Re3Hf on a HfO2 substrate, with 2 O/nm² at the interface by ML-DFT (r2SCAN) (remark: a learned potential made the glass) → unrelaxed interfacial separation energy per unit area 3.65 J/m^2
crystalline W3ScN4 on an Al2O3 substrate, with 2 O/nm² at the interface by ML-DFT (r2SCAN) (remark: a learned potential made the glass) → unrelaxed interfacial separation energy per unit area 2.90 J/m^2
crystalline Nb3HfC4 on a HfSiO4 substrate by ML-DFT (r2SCAN) (remark: a learned potential made the glass) → unrelaxed interfacial separation energy per unit area 1.14 J/m^2
Mg3Sn on a HfO2 substrate by ML-DFT (r2SCAN) (remark: a learned potential made the glass) → unrelaxed interfacial separation energy per unit area 1.91 J/m^2
crystalline NiZr on a HfSiO4 substrate by ML-DFT (r2SCAN) (remark: a learned potential made the glass) → unrelaxed interfacial separation energy per unit area 2.70 J/m^2
crystalline Hf3WC4 on a HfO2 substrate by ML-DFT (r2SCAN) (remark: a learned potential made the glass) → unrelaxed interfacial separation energy per unit area 2.05 J/m^2
Sb3W on amorphous HfO2 by ML-DFT (r2SCAN) (remark: a learned potential made the glass) → unrelaxed interfacial separation energy per unit area 0.27 J/m^2
crystalline IrW on a HfO2 substrate by ML-DFT (r2SCAN) (remark: a learned potential made the glass) → unrelaxed interfacial separation energy per unit area 2.91 J/m^2
largely disordered PdTi on amorphous Al2O3 by ML-DFT (r2SCAN) (remark: a learned potential made the glass) → unrelaxed interfacial separation energy per unit area 3.47 J/m^2
ScAg on a HfO2 substrate by ML-DFT (r2SCAN) (remark: a learned potential made the glass) → unrelaxed interfacial separation energy per unit area 3.31 J/m^2
Fe3Au on an Al2O3 substrate by ML-DFT (r2SCAN) (remark: a learned potential made the glass) → unrelaxed interfacial separation energy per unit area 0.93 J/m^2
LaOs on an Al2O3 substrate by ML-DFT (r2SCAN) (remark: a learned potential made the glass) → unrelaxed interfacial separation energy per unit area 2.27 J/m^2